Surrogate-model predictions

formula  functional  remark  W_sep [J m-2]
face-centered cubic Pt(100)/cubic SnF3(100) junction  estimated r2SCAN+rVV10  this method failed a lab check: work of separation  0.5
hexagonal PtSn(10-10)/rhombohedral Ti5Al2C3(0001) junction  estimated r2SCAN+rVV10  -  3.36